Learned estimates of DFT results for known or invented materials:

ML-HSE06 run on La2 Se1 Si1 Te4 in Pbcm, #57 finished: electronic permittivity = 9.8
ML-r²SCAN run on Co9 Si2 Ta1 in I41/amd, #141 finished: plasma frequency = 2.58 eV